Machine-learning estimates, not calculations

With estimated r2SCAN+rVV10, we obtain for the Y$_2$C(10$\bar{1}$4) [R$\bar{3}$m]/ScPd$_3$(110) [Pm$\bar{3}$m] interface a separation work of 2.92 J m-2.

Calculations on F-43m ZnTe(111)A on I4/mcm BaTe2(100) with estimated r2SCAN+rVV10 yield a separation work of 0.55 J m-2.

Calculations on P6/mmm HfB2(0001) on R-3m Bi2Te2S(0001) with estimated r2SCAN+rVV10 (remark: this method failed a lab check: work of separation) yield a separation work of 2.19 J m-2.

With estimated r2SCAN+rVV10, we obtain for Pmmn CuTe(001) on P63mc ZnS(10-10) [4H polytype] (remark: this method failed a lab check: work of separation) a separation work of 0.26 J m-2.

Calculations on the Co$_2$FeAl(110) [Fm$\bar{3}$m]/Zr$_5$Si$_3$(10$\bar{1}$0) [P6$_3$/mcm] interface with estimated r2SCAN+rVV10 yield a separation work of 4 J m-2.

Calculations on the BaAg$_5$(11$\bar{2}$1) [P6/mmm]/HfSi(210) [Pnma] interface with estimated r2SCAN+rVV10 yield a separation work of 1.82 J m-2.

Calculations on Pnma HfSi(001) on I41md NbP(101) with estimated r2SCAN+rVV10 yield a separation work of 2.66 J m-2.

With estimated r2SCAN+rVV10, we obtain for the BaPd(111) [Cmcm]/Si(100) [Fd$\bar{3}$m] interface (remark: this method failed a lab check: work of separation) a separation work of 2.05 J m-2.

Calculations on the YPO$_4$(110) [I4$_1$/amd]/ScVO$_4$(110) [I4$_1$/amd] interface with estimated r2SCAN+rVV10 yield a separation work of 1.55 J m-2.

With estimated r2SCAN+rVV10, we obtain for the ZrO$_2$(110) [Pca2$_1$]/Lu$_2$O$_3$(110) [Ia$\bar{3}$] interface a separation work of 3.13 J m-2.

With estimated r2SCAN+rVV10, we obtain for P6/mmm YB2(10-11) on R-3c Al2O3(0001) (remark: this method failed a lab check: work of separation) a separation work of 1.87 J m-2.

With estimated r2SCAN+rVV10, we obtain for the MgAu(110) [Pm$\bar{3}$m]/BeO(11$\bar{2}$0) [P6$_3$mc] interface (remark: this method failed a lab check: work of separation) a separation work of 0.58 J m-2.

With estimated r2SCAN+rVV10, we obtain for I4/mcm W2B(001) on Pm-3m LaAlO3(100) (remark: this method failed a lab check: work of separation) a separation work of 2.83 J m-2.

Calculations on the VNi$_3$(001) [I4/mmm]/Sr$_4$As$_2$O(001) [I4/mmm] interface with estimated r2SCAN+rVV10 (remark: this method failed a lab check: work of separation) yield a separation work of 1.53 J m-2.

With estimated r2SCAN+rVV10, we obtain for P42/mnm MoO2(101) on R-3 ZnSnF6(01-12) (remark: this method failed a lab check: work of separation) a separation work of 1.16 J m-2.

Calculations on the NiSi$_2$(110) [Fm$\bar{3}$m]/Co(0001) [P6$_3$/mmc] interface with estimated r2SCAN+rVV10 yield a separation work of 3.81 J m-2.